Estimates from a network trained on simulations for materials that may not exist.

La11V12O36 in P1 was studied in ML-r2SCAN+U, where its splitting between the lowest CB and the next like-spin CB equals 0.04 eV.